# Predictions of a model fitted to DFT for known or invented materials (not calculations)

Crystal, Space group, Method, Resistivity ρ at 300 K [μΩ-cm]
YbPt2P2, P-3m1, ML-PBEsol + spin-orbit coupling, 36.0
CeU2Ni8Sb6, P-1, ML-DFT-r2SCAN, 129
Y4Cr9C3N6, P2, ML-DFT-r2SCAN, 112
Rh2Ga, I4/mmm, ML-DFT-r2SCAN, 12.8
YbP5, P2_1, ML-DFT-PBEsol, 90
Ba8AuIn2, C2/m, ML-DFT-r2SCAN, 191
Ba10Ge2Rh5Au5, Pm-3m, ML-DFT-r2SCAN, 94
AgS, P63/mmc, ML-DFT-r2SCAN, 41.7
La2AuSi, Amm2, ML-DFT-r2SCAN, 122
Ta6ON, R32, ML-DFT-r2SCAN, 82
Mn3Co2Ge5, C2/m, ML-DFT-PBEsol, 81
Nb2Pd3Pt3Rh, P3m1, ML-DFT-r2SCAN, 35.5
TbCo2S2, I4/mmm, ML-DFT-r2SCAN, 45.1
ScAu, Pm-3m, ML-DFT-r2SCAN, 24.8
Zr5Rh4Al, P4/m, ML-DFT-r2SCAN, 61
Ag2GaFe, Pmmm, ML-DFT-PBEsol, 19.2
Y4MgAl3, P4/mmm, ML-DFT-r2SCAN, 37.6
HfLa3Rh4SiSb3, R3m, ML-DFT-r2SCAN, 104
HoOs2Si2, I4/mmm, ML-DFT-r2SCAN, 17.5
SrAc3Si4, Cmcm, ML-DFT-r2SCAN, 83
Ca2LaCu2Si2Te, R-3m, ML-DFT-PBEsol, 35.0
La3Zr6In6Pd, P63/mmc, ML-PBEsol + spin-orbit coupling, 163
Pd3In2Te2, R-3m, ML-DFT-r2SCAN, 43.0
TiW3Si2, Pmn2_1, ML-DFT-r2SCAN, 55